Estimates from a network trained on simulations for real and hypothetical materials (not simulated directly):

With ML-r²SCAN with HSE06 band edges, we obtain for a F dopant on a S site (FS) in monoclinic Ag2CdSiSe2S2 [No. 5] (under the most favorable growth conditions for the defect) (remark: further charges may be stable) a charge-state +1 formation energy (EF at the VB maximum) of 0.30 eV. Calculations on a Nd dopant on a Bi site (NdBi) in orthorhombic SrBiO2Br [No. 63] (under the most favorable growth conditions for the defect) with ML-r²SCAN with HSE06 band edges (remark: further charges may be stable) yield a charge-state +1 formation energy (EF at the VB maximum) of 0.02 eV. With ML-r²SCAN with HSE06 band edges, we obtain for H in an interstitial position (H_i) in monoclinic BeV2O6 [No. 15] (under the most favorable growth conditions for the defect) (remark: further charges may be stable) a charge-state +1 formation energy (EF at the VB maximum) of -2.23 eV. With ML-r²SCAN with HSE06 band edges, we obtain for H in an interstitial position (H_i) in cubic InY3N4 [No. 215] (under the most favorable growth conditions for the defect) (remark: further charges may be stable) a charge-state +1 formation energy (EF at the VB maximum) of -0.91 eV. With ML-r²SCAN with HSE06 band edges, we obtain for Si on Ga's site in Ga3AlO6 [R-3] (in the growth that favours it most) (remark: further charges may be stable) a charge-state +1 formation energy (EF at the VB maximum) of -2.78 eV. With ML-r²SCAN with HSE06 band edges, we obtain for a Sb dopant on a Sn site (SbSn) in hexagonal Er3CuSnS7 [No. 173] (under the most favorable growth conditions for the defect) (remark: further charges may be stable) a charge-state +1 formation energy (EF at the VB maximum) of -0.26 eV. Calculations on a Sn dopant on a Bi site (SnBi) in cubic Bi12GeO20 [No. 197] (under the most favorable growth conditions for the defect) with ML-r²SCAN with HSE06 band edges (remark: further charges may be stable) yield a charge-state +1 formation energy (EF at the VB maximum) of -0.47 eV. With ML-r²SCAN+rVV10 with HSE06 band edges, we obtain for a Hf vacancy (VHf) in rhombohedral HfO2 [No. 166] (under the most favorable growth conditions for the defect) (remark: further charges may be stable) a charge-state +1 formation energy (EF at the VB maximum) of 5.57 eV. Calculations on an Al-on-Zn antisite defect (AlZn) in orthorhombic Zn2Al2O5 [No. 46] (under the most favorable growth conditions for the defect) with ML-r²SCAN with HSE06 band edges (remark: further charges may be stable) yield a charge-state +1 formation energy (EF at the VB maximum) of -2.44 eV. Calculations on Cu on B's site in YBO2Se [Cmc21] (in the growth that favours it most) with ML-r²SCAN with HSE06 band edges (remark: further charges may be stable) yield a charge-state +1 formation energy (EF at the VB maximum) of 3.12 eV. Calculations on La on Ba's site in Ba3(BO3)As [P63/mmc] (in the growth that favours it most) with ML-r²SCAN with HSE06 band edges (remark: further charges may be stable) yield a charge-state +1 formation energy (EF at the VB maximum) of -1.27 eV. Calculations on Cl vacancy in RbNi2(BO3)Cl2 [R32] (in the growth that favours it most) with ML-r²SCAN with HSE06 band edges (remark: further charges may be stable) yield a charge-state +1 formation energy (EF at the VB maximum) of -1.42 eV. Calculations on a Eu dopant on a Zn site (EuZn) in tetragonal BaLa2ZnS5 [No. 140] (under the most favorable growth conditions for the defect) with ML-r²SCAN with HSE06 band edges (remark: further charges may be stable) yield a charge-state +1 formation energy (EF at the VB maximum) of 0.39 eV. With ML-r²SCAN with HSE06 band edges, we obtain for an Al dopant on a Zn site (AlZn) in monoclinic Zn2Si2AsP3 [No. 5] (under the most favorable growth conditions for the defect) (remark: further charges may be stable) a charge-state +1 formation energy (EF at the VB maximum) of -0.67 eV. With ML-r²SCAN with HSE06 band edges, we obtain for a Sb vacancy (VSb) in orthorhombic AgNiSbS3 [No. 19] (under the most favorable growth conditions for the defect) (remark: further charges may be stable) a charge-state +1 formation energy (EF at the VB maximum) of 1.46 eV. Calculations on interstitial H in AsS [Pbcn] (in the growth that favours it most) with ML-r²SCAN+rVV10 with HSE06 band edges (remark: further charges may be stable) yield a charge-state +1 formation energy (EF at the VB maximum) of 0.65 eV.